{"formula": "In0.5625Al0.4375As0.875P0.125/In0.3125Al0.6875As0.75Sb0.25 on In0.625Al0.375As(001)", "xc": "ML-HSE06 with spin–orbit coupling", "remark": "this method failed a lab check", "valence-band offset (In₀.₅₆₂₅Al₀.₄₃₇₅As₀.₈₇₅P₀.₁₂₅ minus In₀.₃₁₂₅Al₀.₆₈₇₅As₀.₇₅Sb₀.₂₅) [eV]": -0.22}
{"formula": "In₀.₁₈₇₅Al₀.₈₁₂₅As/In₀.₇₅Ga₀.₂₅As heterojunction on In₀.₆₈₇₅Al₀.₃₁₂₅As(110)", "xc": "ML-HSE06 with spin–orbit coupling", "remark": "this method failed a lab check", "valence-band offset (In₀.₁₈₇₅Al₀.₈₁₂₅As minus In₀.₇₅Ga₀.₂₅As) [eV]": -0.31}
{"formula": "Al₀.₇₅Ga₀.₂₅As₀.₃₇₅P₀.₄₃₇₅Sb₀.₁₈₇₅/Al₀.₃₇₅Ga₀.₆₂₅As₀.₅P₀.₅ heterojunction on GaAs(001)", "xc": "ML-HSE06 with spin–orbit coupling", "remark": "this method failed a lab check", "valence-band offset (Al₀.₇₅Ga₀.₂₅As₀.₃₇₅P₀.₄₃₇₅Sb₀.₁₈₇₅ minus Al₀.₃₇₅Ga₀.₆₂₅As₀.₅P₀.₅) [eV]": 0.10}
{"formula": "Al₀.₆₂₅Ga₀.₃₇₅As/Al₀.₇₅Ga₀.₂₅As heterojunction on GaAs(001)", "xc": "ML-HSE06 with spin–orbit coupling", "remark": "this method failed a lab check", "valence-band offset (Al₀.₆₂₅Ga₀.₃₇₅As minus Al₀.₇₅Ga₀.₂₅As) [eV]": 0.08}
{"formula": "In₀.₅Ga₀.₅P/In₀.₅Al₀.₃₁₂₅Ga₀.₁₈₇₅P heterojunction on GaAs(001)", "xc": "ML-HSE06 with spin–orbit coupling", "remark": "this method failed a lab check", "valence-band offset (In₀.₅Ga₀.₅P minus In₀.₅Al₀.₃₁₂₅Ga₀.₁₈₇₅P) [eV]": 0.17}
{"formula": "In0.25Ga0.75P/Al0.125Ga0.875As on Zn0.75Cd0.25Se(001)", "xc": "ML-HSE06 with spin–orbit coupling", "remark": "this method failed a lab check", "valence-band offset (In₀.₂₅Ga₀.₇₅P minus Al₀.₁₂₅Ga₀.₈₇₅As) [eV]": -0.28}
{"formula": "AlP/ZnSe₀.₇₅Te₀.₂₅ heterojunction on GaAs₀.₆₈₇₅P₀.₃₁₂₅(110)", "xc": "ML-HSE06 with spin–orbit coupling", "remark": "this method failed a lab check", "valence-band offset (AlP minus ZnSe₀.₇₅Te₀.₂₅) [eV]": -0.50}
{"formula": "In₀.₂₅Al₀.₆₂₅Ga₀.₁₂₅As₀.₀₆₂₅Sb₀.₉₃₇₅/In₀.₆₈₇₅Ga₀.₃₁₂₅As₀.₄₃₇₅Sb₀.₅₆₂₅ heterojunction on Al₀.₇₅Ga₀.₂₅Sb(001)", "xc": "ML-HSE06 with spin–orbit coupling", "remark": "this method failed a lab check", "valence-band offset (In₀.₂₅Al₀.₆₂₅Ga₀.₁₂₅As₀.₀₆₂₅Sb₀.₉₃₇₅ minus In₀.₆₈₇₅Ga₀.₃₁₂₅As₀.₄₃₇₅Sb₀.₅₆₂₅) [eV]": -0.08}
{"formula": "GaAs₀.₄₃₇₅P₀.₅₆₂₅/In₀.₆₈₇₅Al₀.₃₁₂₅As heterojunction on GaAs(001)", "xc": "ML-HSE06 with spin–orbit coupling", "remark": "this method failed a lab check", "valence-band offset (GaAs₀.₄₃₇₅P₀.₅₆₂₅ minus In₀.₆₈₇₅Al₀.₃₁₂₅As) [eV]": -0.24}
{"formula": "In₀.₅Ga₀.₅P/In₀.₀₆₂₅Ga₀.₉₃₇₅As₀.₈₇₅P₀.₁₂₅ heterojunction on GaAs(001)", "xc": "ML-HSE06 with spin–orbit coupling", "remark": "this method failed a lab check", "valence-band offset (In₀.₅Ga₀.₅P minus In₀.₀₆₂₅Ga₀.₉₃₇₅As₀.₈₇₅P₀.₁₂₅) [eV]": -0.44}
{"formula": "InAs₀.₁₈₇₅P₀.₈₁₂₅/In₀.₀₆₂₅Al₀.₄₃₇₅Ga₀.₅As heterojunction on InP(001)", "xc": "ML-HSE06 with spin–orbit coupling", "remark": "this method failed a lab check", "valence-band offset (InAs₀.₁₈₇₅P₀.₈₁₂₅ minus In₀.₀₆₂₅Al₀.₄₃₇₅Ga₀.₅As) [eV]": -0.24}
{"formula": "Si₀.₂₁₈₇₅Ge₀.₇₈₁₂₅/ZnSe heterojunction on Si₀.₃₇₅Ge₀.₆₂₅(001)", "xc": "ML-HSE06 with spin–orbit coupling", "remark": "this method failed a lab check", "valence-band offset (Si₀.₂₁₈₇₅Ge₀.₇₈₁₂₅ minus ZnSe) [eV]": 1.30}
{"formula": "Cd₀.₈₇₅Mg₀.₁₂₅Te/CdTe heterojunction on In₀.₃₇₅Al₀.₆₂₅Sb(110)", "xc": "ML-HSE06 with spin–orbit coupling", "remark": "this method failed a lab check", "valence-band offset (Cd₀.₈₇₅Mg₀.₁₂₅Te minus CdTe) [eV]": -0.08}
{"formula": "Zn₀.₈₁₂₅Cd₀.₀₆₂₅Mg₀.₁₂₅Te/InP₀.₈₁₂₅Sb₀.₁₈₇₅ heterojunction on InP(001)", "xc": "ML-HSE06 with spin–orbit coupling", "remark": "this method failed a lab check", "valence-band offset (Zn₀.₈₁₂₅Cd₀.₀₆₂₅Mg₀.₁₂₅Te minus InP₀.₈₁₂₅Sb₀.₁₈₇₅) [eV]": 0.04}
{"formula": "Hg₀.₆₈₇₅Mg₀.₃₁₂₅Se/AlP₀.₃₁₂₅Sb₀.₆₈₇₅ heterojunction on InP(001)", "xc": "ML-HSE06 with spin–orbit coupling", "remark": "this method failed a lab check", "valence-band offset (Hg₀.₆₈₇₅Mg₀.₃₁₂₅Se minus AlP₀.₃₁₂₅Sb₀.₆₈₇₅) [eV]": -0.64}
{"formula": "In₀.₁₂₅Al₀.₀₆₂₅Ga₀.₈₁₂₅As₀.₁₂₅Sb₀.₈₇₅/In₀.₃₇₅Al₀.₆₂₅As₀.₁₈₇₅Sb₀.₈₁₂₅ heterojunction on In₀.₃₇₅Ga₀.₆₂₅As(001)", "xc": "ML-HSE06 with spin–orbit coupling", "remark": "this method failed a lab check", "valence-band offset (In₀.₁₂₅Al₀.₀₆₂₅Ga₀.₈₁₂₅As₀.₁₂₅Sb₀.₈₇₅ minus In₀.₃₇₅Al₀.₆₂₅As₀.₁₈₇₅Sb₀.₈₁₂₅) [eV]": 0.22}
{"formula": "Si₀.₆₈₇₅Ge₀.₃₁₂₅/GaAs heterojunction on Si(110)", "xc": "ML-HSE06 with spin–orbit coupling", "remark": "this method failed a lab check", "valence-band offset (Si₀.₆₈₇₅Ge₀.₃₁₂₅ minus GaAs) [eV]": -0.18}
{"formula": "InP/ZnS0.25Te0.75 on GaAs(110)", "xc": "ML-HSE06 with spin–orbit coupling", "remark": "this method failed a lab check", "valence-band offset (InP minus ZnS₀.₂₅Te₀.₇₅) [eV]": -0.25}
{"formula": "In₀.₆₂₅Ga₀.₃₇₅As₀.₄₃₇₅P₀.₅₆₂₅/AlAs₀.₃₁₂₅Sb₀.₆₈₇₅ heterojunction on InP(001)", "xc": "ML-HSE06 with spin–orbit coupling", "remark": "this method failed a lab check", "valence-band offset (In₀.₆₂₅Ga₀.₃₇₅As₀.₄₃₇₅P₀.₅₆₂₅ minus AlAs₀.₃₁₂₅Sb₀.₆₈₇₅) [eV]": -0.37}
{"formula": "In₀.₀₆₂₅Al₀.₀₆₂₅Ga₀.₈₇₅Sb/GaAs heterojunction on GaAs(001)", "xc": "ML-HSE06 with spin–orbit coupling", "remark": "this method failed a lab check", "valence-band offset (In₀.₀₆₂₅Al₀.₀₆₂₅Ga₀.₈₇₅Sb minus GaAs) [eV]": 1.16}
{"formula": "GaAs/Al0.875Ga0.125P on In0.3125Al0.6875P(001)", "xc": "ML-HSE06 with spin–orbit coupling", "remark": "this method failed a lab check", "valence-band offset (GaAs minus Al₀.₈₇₅Ga₀.₁₂₅P) [eV]": 0.96}
{"formula": "GaAs/Al0.5625Ga0.4375As0.4375P0.5625 on GaP(001)", "xc": "ML-HSE06 with spin–orbit coupling", "remark": "this method failed a lab check", "valence-band offset (GaAs minus Al₀.₅₆₂₅Ga₀.₄₃₇₅As₀.₄₃₇₅P₀.₅₆₂₅) [eV]": 0.71}
{"formula": "Al₀.₅₆₂₅Ga₀.₄₃₇₅As₀.₈₁₂₅Sb₀.₁₈₇₅/In₀.₆₂₅Al₀.₃₇₅P heterojunction on InAs(001)", "xc": "ML-HSE06 with spin–orbit coupling", "remark": "this method failed a lab check", "valence-band offset (Al₀.₅₆₂₅Ga₀.₄₃₇₅As₀.₈₁₂₅Sb₀.₁₈₇₅ minus In₀.₆₂₅Al₀.₃₇₅P) [eV]": 0.45}
{"formula": "AlAs₀.₆₂₅Sb₀.₃₇₅/Al₀.₃₇₅Ga₀.₆₂₅P heterojunction on GaSb(001)", "xc": "ML-HSE06 with spin–orbit coupling", "remark": "this method failed a lab check", "valence-band offset (AlAs₀.₆₂₅Sb₀.₃₇₅ minus Al₀.₃₇₅Ga₀.₆₂₅P) [eV]": 0.05}
{"formula": "In₀.₅₆₂₅Ga₀.₄₃₇₅As₀.₅₆₂₅P₀.₄₃₇₅/In₀.₆₂₅Al₀.₂₅Ga₀.₁₂₅As₀.₂₅P₀.₇₅ heterojunction on GaAs(001)", "xc": "ML-HSE06 with spin–orbit coupling", "remark": "this method failed a lab check", "valence-band offset (In₀.₅₆₂₅Ga₀.₄₃₇₅As₀.₅₆₂₅P₀.₄₃₇₅ minus In₀.₆₂₅Al₀.₂₅Ga₀.₁₂₅As₀.₂₅P₀.₇₅) [eV]": 0.32}
{"formula": "InAs₀.₀₆₂₅P₀.₉₃₇₅/In₀.₅Al₀.₂₅Ga₀.₂₅As₀.₃₁₂₅P₀.₆₈₇₅ heterojunction on InAs₀.₂₅P₀.₇₅(001)", "xc": "ML-HSE06 with spin–orbit coupling", "remark": "this method failed a lab check", "valence-band offset (InAs₀.₀₆₂₅P₀.₉₃₇₅ minus In₀.₅Al₀.₂₅Ga₀.₂₅As₀.₃₁₂₅P₀.₆₈₇₅) [eV]": -0.13}
{"formula": "InSb/GaAs₀.₂₅P₀.₇₅ heterojunction on InP(001)", "xc": "ML-HSE06 with spin–orbit coupling", "remark": "this method failed a lab check", "valence-band offset (InSb minus GaAs₀.₂₅P₀.₇₅) [eV]": 1.09}
{"formula": "ZnTe/In₀.₁₂₅Ga₀.₈₇₅Sb heterojunction on InAs(001)", "xc": "ML-HSE06 with spin–orbit coupling", "remark": "this method failed a lab check", "valence-band offset (ZnTe minus In₀.₁₂₅Ga₀.₈₇₅Sb) [eV]": -0.79}
{"formula": "In0.75Al0.25As0.9375Sb0.0625/GaSb on InAs(110)", "xc": "ML-HSE06 with spin–orbit coupling", "remark": "this method failed a lab check", "valence-band offset (In₀.₇₅Al₀.₂₅As₀.₉₃₇₅Sb₀.₀₆₂₅ minus GaSb) [eV]": -0.65}
{"formula": "In0.625Ga0.375As0.25P0.75/In0.375Al0.3125Ga0.3125As on GaAs(001)", "xc": "ML-HSE06 with spin–orbit coupling", "remark": "this method failed a lab check", "valence-band offset (In₀.₆₂₅Ga₀.₃₇₅As₀.₂₅P₀.₇₅ minus In₀.₃₇₅Al₀.₃₁₂₅Ga₀.₃₁₂₅As) [eV]": -0.21}
{"formula": "ZnSe₀.₆₈₇₅Te₀.₃₁₂₅/Al₀.₇₅Ga₀.₂₅As₀.₀₆₂₅P₀.₉₃₇₅ heterojunction on GaAs(110)", "xc": "ML-HSE06 with spin–orbit coupling", "remark": "this method failed a lab check", "valence-band offset (ZnSe₀.₆₈₇₅Te₀.₃₁₂₅ minus Al₀.₇₅Ga₀.₂₅As₀.₀₆₂₅P₀.₉₃₇₅) [eV]": 0.30}
{"formula": "Al₀.₄₃₇₅Ga₀.₅₆₂₅N/In₀.₃₁₂₅Al₀.₁₈₇₅Ga₀.₅N heterojunction on GaN(10−10)", "xc": "ML-HSE06 with spin–orbit coupling", "remark": "this method failed a lab check", "valence-band offset (Al₀.₄₃₇₅Ga₀.₅₆₂₅N minus In₀.₃₁₂₅Al₀.₁₈₇₅Ga₀.₅N) [eV]": -0.41}